Estimates, from a fitted model

In contrast, Rb2USi4Se12 has an ML-estimated volume per atom of 29.2 Å³.